Machine-learning estimates, not calculations

hexagonal La2O3, interstitial Ni neighboring a C-on-La substitution / ML-estimated DFT-HSE06 / pair binding energy (positive if bound) for E_F = E_v + E_g/2: 1.24 eV
4H-SiC, S-on-Si substitution neighboring a Ga-on-Si substitution / ML-estimated DFT-HSE06 / pair binding energy (positive if bound) for p-type limit, E_F = E_v: 0.82 eV
diamond cubic Si (space group Fd-3m), interstitial Co next to interstitial Mn / surrogate DFT-HSE06 / pair binding energy (positive if bound) for Co_i[0] + Mn_i[0] -> (Co_i–Mn_i)[0]: 0.75 eV
rutile TiO2, interstitial Li neighboring a N-on-O substitution / estimated DFT-HSE06 / pair binding energy (positive if bound) for N_O[+6] + Li_i[+1] -> (N_O–Li_i)[+7]: 0.03 eV
wurtzite BeO, Se-on-O substitution neighboring a N-on-O substitution / ML-estimated DFT-HSE06 / pair binding energy (positive if bound) for neutral defects: 0.5 eV
zinc blende ZnTe, migration of the W_Zn–V_Zn pair, doubly positive / surrogate DFT-r2SCAN / migration barrier: 1.89 eV
monoclinic ZrO2 (space group P21/c), Sr on Zr's site next to interstitial Co / ML-predicted DFT-HSE06 / pair binding energy (positive if bound) for Sr_Zr[−2] + Co_i[+2] -> (Sr_Zr–Co_i)[0]: 1.15 eV
orthorhombic Si2N2O, migration of the W interstitial, singly positive / surrogate DFT-HSE06 / migration barrier: 0.79 eV
HfZrO4 (space group Pc), K on Hf's site next to P on Hf's site, an ordered alloy / estimated DFT-HSE06 / pair binding energy (positive if bound) for K_Hf[−3] + P_Hf[−1] -> (K_Hf–P_Hf)[−4]: 0.35 eV
o-HfO2 (space group Pca21, No. 29), interstitial Li neighboring a Ti-on-Hf substitution / ML-DFT-HSE06 / pair binding energy (positive if bound) for neutral defects: 2.53 eV
zinc blende ZnSe, migration of the Fe interstitial, net charge 0 / ML-predicted DFT-HSE06 / migration barrier: 0.53 eV
2H-WSe2 (space group P63/mmc), La on W's site next to interstitial Mn / estimated DFT-HSE06 (remark: shallow levels aren't counted) / ε(+2/+1) − E_v: 0.02 eV
alpha-quartz GeO2, Ta-on-Ge substitution neighboring an Al-on-Ge substitution / estimated DFT-HSE06 (remark: shallow levels aren't counted) / E_c − ε(+1/0): 4.64 eV
alpha-Ge, interstitial Cl neighboring a substitutional Te atom / ML-estimated DFT-HSE06 / pair binding energy (positive if bound) for Te_Ge[+2] + Cl_i[0] + e⁻ -> (Te_Ge–Cl_i)[+1]: 0.73 eV
alpha-quartz SiO2 (space group P3221, No. 154), P-on-Si substitution neighboring a Na-on-Si substitution / ML-predicted DFT-HSE06 (remark: shallow levels aren't counted) / ε(0/−1) − E_v: 2.58 eV
rhombohedral LaAlO3 (space group R-3c), Na on La's site next to interstitial Na / surrogate DFT-HSE06 / pair binding energy (positive if bound) for neutral defects: 5.6 eV